a-C68B32 (2.624 g/cm3) | ML-r2SCAN+rVV10 (remark: a learned potential made the glass) | formation energy 0.48 eV/atom
amorphous Hf68Nb14Au12Y6 oxide | ML-r2SCAN+rVV10 (remark: a learned potential made the glass) | formation energy -3.38 eV/atom